Crystal, Symmetry, Functional, Result
rhombohedral Be2Se3Zn, No. 160, ML-DFT-r2SCAN, ion-clamped dielectric constant (r²SCAN) 5.9
trigonal Br2Cl3H4RbSr2, No. 156, ML-DFT-r2SCAN, ion-clamped dielectric constant (r²SCAN) 2.4
Be2B2O5, C2, "ML-HSE06, on the structure from r²SCAN", electronic contribution to the dielectric constant 2.9
monoclinic Fr5O6Re, No. 12, ML-DFT-HSE06, electronic contribution to the dielectric constant 3.8
monoclinic Cu2Gd2La2O12TiZr, No. 4, ML-DFT-HSE06, electronic contribution to the dielectric constant 4.7
YAgAuO4, C2/c, ML-r²SCAN and HSE06, electronic contribution to the dielectric constant 6.4
monoclinic AgCoCsO9Pd3, No. 5, ML-r²SCAN+rVV10 and HSE06, electronic contribution to the dielectric constant 6.4
PZnMoO6, P42nm, ML-r²SCAN+U and HSE06, electronic contribution to the dielectric constant 4.9